Surrogate-model predictions

* hexagonal YB$_{2}$ (11$\bar{2}$0)/orthorhombic RuP$_{2}$ (101) junction: ML-estimated r²SCAN+rVV10 (remark: this method failed a lab check: work of separation) work of separation 3.1 J/m²
* orthorhombic FeB (210)/orthorhombic SrHfO$_{3}$ (010) junction: ML-estimated r²SCAN+rVV10 (remark: this method failed a lab check: work of separation) work of separation 1.3 J/m²
* corundum-structured Al$_{2}$O$_{3}$ (01$\bar{1}$2)/Be (0001) interface: ML-estimated r²SCAN+rVV10 (remark: this method failed a lab check: a work of adhesion's change between two substrates) work of separation 1.2 J/m²
* tetragonal Bi$_{2}$O$_{2}$Te (112)/tetragonal BaAl$_{2}$Te$_{4}$ (100) junction: ML-estimated r²SCAN+rVV10 work of separation 0.3 J/m²